Predictions of a model fitted to DFT for possibly hypothetical materials (not simulated directly):

At the ML-r2SCAN+rVV10 level, a PdSrF6(0001) slab (R-3, #148) shows a surface energy of 0.41 J/m2. At the ML-LDA level, the (120) surface of GdPt4B4 (P42/n) shows a surface energy of 1.71 J/m2. According to ML-r2SCAN+rVV10, a Cu2W(10-12) slab (P6/mmm, #191) has a surface energy of 2.87 J/m2. At the ML-r2SCAN level, a GaMg2AgSe4(120) slab (Pmn21, #31) shows a surface energy of 0.39 J/m2.